Task: estimate the ML-r2SCAN + spin-orbit coupling result for GaC5NH5Br3 in P-1.
Answer: conduction-band spin splitting Δ_c 0.0 meV

Task: estimate the ML-r2SCAN + spin-orbit coupling result for Pb2AgPaS5 in Cmc21.
Answer: conduction-band spin splitting Δ_c 30.8 meV

Task: estimate the ML-r2SCAN + spin-orbit coupling result for MnP2 in P41212.
Answer: conduction-band spin splitting Δ_c 1.4 meV

Q: What does ML-r2SCAN + spin-orbit coupling give for TeRuSe in P21/c?
A: The conduction-band spin splitting Δ_c is 0.0 meV.

Task: estimate the ML-r2SCAN + spin-orbit coupling result for MgAlSbTe in Pca21.
Answer: conduction-band spin splitting Δ_c 0.1 meV

Q: What does ML-r2SCAN + spin-orbit coupling give for Cd3ZrO2(BO3)2 in C2/m?
A: The conduction-band spin splitting Δ_c is 0.0 meV.

Q: What does ML-r2SCAN + spin-orbit coupling give for LiSr2TcH6 in P-3m1?
A: The conduction-band spin splitting Δ_c is 0.0 meV.

Task: estimate the ML-r2SCAN + spin-orbit coupling result for CsKPtSe2 in Imm2.
Answer: conduction-band spin splitting Δ_c 14.9 meV